| Crystal | Symmetry | Functional | Effective mass (holes) [m_e] |
|---|---|---|---|
| MnH3Cl | Cmc2_1, #36 | ML-r2SCAN+rVV10 | 4 |
| LaAuI2 | C2/m, #12 | ML-r2SCAN+rVV10 | 1.1 |
| C14H9BrOS | P2_1, #4 | ML-r2SCAN+rVV10 | 7 |
| CaSrCoWO6 | R3m, #160 | ML-r2SCAN+U | 5 |